About these data: all values are estimated by a machine-learned model of the named method and are neither calculated nor measured. Some random noise has been added.

The ML-predicted DFT (r2SCAN) data give the work of adhesion (energy per area to part the interface into relaxed surfaces, leaving the impurity where the energy is lower) for Au(111)/B-terminated rhenium diboride-type ReB2(0001) with 1.2e15 S atoms per square centimetre between film and substrate (remark: not checked against measurements) as 0.3 J m⁻².
Question: For an interface holding 6.2 F atoms per square nanometre between Pd(111) and rutile-type SnO2(110) (remark: not checked against measurements), what is the work of adhesion (energy per area to part the interface into relaxed surfaces, leaving the impurity where the energy is lower) in ML-predicted DFT (r2SCAN)? Answer: 1.2 J m⁻².
At the ML-predicted DFT (r2SCAN) level, the relaxed work of adhesion for an overlayer of Ta(110) on ZrO2(101) (tetragonal zirconia type) with 2.9 atoms of Zr per square nanometre at the buried interface (remark: not checked against measurements) is 0.8 J m⁻².
According to ML-predicted r²SCAN+rVV10, the film-substrate work of separation (including relaxation, with the impurity remaining on the surface where it is more stable) for In(101) bonded to β-YF3-type YF3(111) with 1.2e15 H atoms per square centimetre in between (remark: this method failed a lab check: a work of adhesion's change between two substrates) equals 0.4 J m⁻².
Using ML-predicted DFT (r2SCAN), we find that the relaxed work of separation (impurity left on the energetically preferred surface) for the NiAl(110)-on-C40-type VSi2(11-21) interface carrying 11.4 atoms of N per square nanometre (remark: not checked against measurements) is 0.85 J m⁻².
We report the ML-predicted DFT (r2SCAN) work of separation (relaxed, with the impurity staying on whichever surface gives the lower energy) for Pt(001) bonded to rock salt-type KCl(110) with 2.9 atoms/nm² of S in between (remark: not checked against measurements) as 0.2 J m⁻².
In the case of the Cd(0001)/scheelite-type BaWO4(001) interface after the addition of a sheet density of 1.2e15 P atoms per cm² (remark: not checked against measurements), the relaxed work of adhesion from ML-predicted DFT (r2SCAN) is 0.19 J m⁻².
The ML-predicted r²SCAN+rVV10 number for the impurity-modified work of separation of Pd(111)/rock salt-type NbN(001) with B at a dose of 5.2e14 cm^-2 between film and substrate (remark: this method has passed no lab check, and failed one on pairs that react) is 2.6 J m⁻².
For the Ni(111)/ZrO2(101) (tetragonal zirconia type) boundary decorated with 0.56 ML of P (remark: this method failed a lab check: a work of adhesion's change between two substrates), the ML-predicted r²SCAN+rVV10 relaxed work of separation (cost per unit area of detaching the film, with the impurity on the more favourable face) is 0.9 J m⁻².
Entry for In(101) on rock salt-type ZrC(110) with 1.1e15 H atoms per square centimetre between them (remark: not checked against measurements): ML-predicted DFT (r2SCAN) interfacial work of separation (both surfaces relaxed, impurity retained by the one that binds it more strongly) = about 0.6 J m⁻².
Within the ML-predicted DFT (r2SCAN) approximation, the work of separation for an overlayer of K(110) on tungsten carbide-type MoC(10-11) with 3.3e14 H atoms per square centimetre at the buried interface (remark: not checked against measurements) takes the value 0.8 J m⁻².
ML-predicted r²SCAN+rVV10 | the Ru(0001)/tugarinovite-type MoO2(100) stack with 1.2e15 P atoms per square centimetre between the layers (remark: this method has passed no lab check, and failed one on pairs that react) | work of separation after relaxation | 1.1 J m⁻²
